According to ML-r²SCAN, a (101) slab of CsBa2V3O10 (space group P4/mmm) has a surface energy of 0.4 J/m².
At the ML-r²SCAN level, TlYNbO2 (space group P1) shows an estimated band gap of 0.0 eV.
According to ML-r²SCAN, La12MgCu3Ni12 (space group P-4m2) has an estimated band gap of 0.0 eV.
According to ML-HSE06 + SOC, Si0.4375Ge0.5625/Cd0.125Mg0.875S on Ge(110) (remark: this method failed a lab check) has an electron barrier from the first layer into the second of 0.3 eV.